Surrogate-model predictions for materials that may not exist:

Calculations on InGaAs₂(001) covered by TaNi₃ with ML-r²SCAN yield an interface energy of 1.04 J/m².